compound  symmetry  method  m<sub>h</sub> [m₀]
V<sub>2</sub>CaO<sub>6</sub>  C2/c  ML-r²SCAN  6
Rb2BiYSe4  P2/m  ML-r²SCAN+rVV10  0.8